Machine-learning estimates, not calculations

ML-predicted r2SCAN+rVV10 run on ScAl3(110)/trigonal La2O3(01-11) interface (remark: this method failed a lab check: work of separation) finished: work of interfacial separation = 1.18 J/m^2
ML-predicted r2SCAN+rVV10 run on KBrO3(11-20)/KCl(100) interface finished: work of interfacial separation = 0.24 J/m^2
ML-predicted r2SCAN+rVV10 run on PrMg2(111)/β-Co(100) interface finished: work of interfacial separation = 3.2 J/m^2
ML-predicted r2SCAN+rVV10 run on Nb3Au(100)/ZnTiO3(10-14) interface (remark: this method failed a lab check: work of separation) finished: work of interfacial separation = 2.32 J/m^2
ML-predicted r2SCAN+rVV10 run on Pd(111) bonded to SrF2(110) (remark: this method failed a lab check: a work of adhesion's change between two substrates) finished: work of separation (WoS) = 0.58 J/m^2
ML-predicted r2SCAN+rVV10 run on FeNi3(100)/SrNbO3(010) interface finished: work of interfacial separation = 3.03 J/m^2
ML-predicted r2SCAN+rVV10 run on Fd-3m Bi2Ru2O7(110) on I41/amd TiO2(101) (remark: this method failed a lab check: work of separation) finished: work of interfacial separation = 1.3 J/m^2
ML-predicted r2SCAN+rVV10 run on P42/mnm IrO2(101) on Fm-3m Rh(111) finished: work of interfacial separation = 3.2 J/m^2
ML-predicted r2SCAN+rVV10 run on Ge(110)/ZnSnF6(01-12) interface finished: work of interfacial separation = 0.59 J/m^2
ML-predicted r2SCAN+rVV10 run on Hf2Ge(101)/Tl(10-11) interface finished: work of interfacial separation = 1.55 J/m^2
ML-predicted r2SCAN+rVV10 run on CaMg2As2(10-11)/BeO(10-10) interface finished: work of interfacial separation = 0.67 J/m^2
ML-predicted r2SCAN+rVV10 run on Nb2C(011)/BaAg5(10-10) interface finished: work of interfacial separation = 2.08 J/m^2
ML-predicted r2SCAN+rVV10 run on cubic CuI(110)/CaCN2(01-12) interface finished: work of interfacial separation = 0.33 J/m^2
ML-predicted r2SCAN+rVV10 run on Gd2BiO2(101)/NbP(001) interface finished: work of interfacial separation = 2.4 J/m^2
ML-predicted r2SCAN+rVV10 run on Fm-3m ZrB12(100) on I4/mmm SrO2(001) (remark: this method failed a lab check: work of separation) finished: work of interfacial separation = 4.51 J/m^2
ML-predicted r2SCAN+rVV10 run on Cu3Sn(001)/Ge(100) interface (remark: this method failed a lab check: work of separation) finished: work of interfacial separation = 1.53 J/m^2
ML-predicted r2SCAN+rVV10 run on TiW(110) [bcc (110)]/ScNiBi(110) interface (remark: this method failed a lab check: work of separation) finished: work of interfacial separation = 3.5 J/m^2
ML-predicted r2SCAN+rVV10 run on P-3m1 Ag2F(01-11) on Fm-3m ScS(100) finished: work of interfacial separation = 1.75 J/m^2
ML-predicted r2SCAN+rVV10 run on W(110) on CoSi2(111) (fluorite structure) (remark: this method has passed no lab check, and failed one on pairs that react) finished: work of separation (WoS) = 4.47 J/m^2
ML-predicted r2SCAN+rVV10 run on Rb2CaH4(001)/tetragonal PbTiO3(100) interface finished: work of interfacial separation = 0.55 J/m^2
ML-predicted r2SCAN+rVV10 run on ZrB2(0001)/BeO(0001)A interface (remark: this method failed a lab check: work of separation) finished: work of interfacial separation = 3.13 J/m^2
ML-predicted r2SCAN+rVV10 run on PtIn2(110)/FeCo(110) interface finished: work of interfacial separation = 2.89 J/m^2
ML-predicted r2SCAN+rVV10 run on Ni3Ge(111)/Ta5N6(0001) interface finished: work of interfacial separation = 3.09 J/m^2
ML-predicted r2SCAN+rVV10 run on Fm-3m Co(111) on Pnma Bi2S3(100) (remark: this method failed a lab check: work of separation) finished: work of interfacial separation = 1.73 J/m^2